crystal & space group & method & hole effective mass [m_e] \\
\hline
Mg4MnSe5 & I-4 & ML-r2SCAN+rVV10 & 2.36 \\